ML estimates:

Calculations on AlTi4N3(0001) on top of FeRh(100) with ML-r2SCAN+rVV10 (remark: this method failed a lab check) yield a work of separation of 5.25 J/m².
Calculations on NiGe(011) on top of TiS3(001) with ML-r2SCAN+rVV10 (remark: this method failed a lab check) yield a work of separation of 0.73 J/m².
With ML-r2SCAN+rVV10, we obtain for Fe(100) on top of ZnAl2Te4(100) (remark: this method failed a lab check) a work of separation of 1.31 J/m².
With ML-r2SCAN+rVV10, we obtain for TaS2(0001) on top of Fe4N(100) (remark: this method failed a lab check) a work of separation of 2.45 J/m².
Calculations on InGaO3(0001) on top of ZrCl2(0001), coincidence cell 2 with ML-r2SCAN+rVV10 (remark: this method failed a lab check) yield a work of separation of 0.24 J/m².
With ML-r2SCAN+rVV10, we obtain for P42/mnm RuO2(110) on Pnma TcP3(100) (remark: this method failed a lab check) a work of separation of 2.22 J/m².
With ML-r2SCAN+rVV10, we obtain for hexagonal BN(0001) on top of Th3P4(100) (remark: this method failed a lab check) a work of separation of 0.40 J/m².
With ML-r2SCAN+rVV10, we obtain for InAs(110) on top of SrIn2O4(001) (remark: this method failed a lab check) a work of separation of 0.87 J/m².